Estimates, from a fitted model

For each compound: ML-estimated melting temperature T_m [K]; ML-estimated formation enthalpy [eV/atom]; ML-estimated Debye temperature θ_D [K]; ML-estimated thermal conductivity k [W m⁻¹ K⁻¹]
Li6MoN4, 1331 -0.75 602 5.4
CrRh, 1957 -0.10 445 42
europium tribromide (EuBr3), 879 -2.03 149 1.1
K3PS3, 926 -1.19 219 1.2
Ce3Sn5 (space group Cmcm), 1496 -0.74 211 3.7
MnAsPt, 1189 -0.46 195 7.6
ytterbium(III) hydride (YbH3), 997 -0.51 347 5.2
H12Se4C23I3NO6, 572 -0.06 202 2.5
TlH4CN, 475 -0.08 175 1.4
Cs3EuBr6 (space group Fm-3m), 951 -2.08 106 0.72
Gd3Tl, 1558 -0.39 169 4.4
MgSn2, 654 -0.14 203 30
Sr5CrO8, 1856 -2.87 382 2.0
Mn3Pd6Si2, 1445 -0.56 281 18
TiTm (space group Im-3m, no. 229), 1601 -0.01 223 16
ErAlAg2, 1334 -0.39 213 27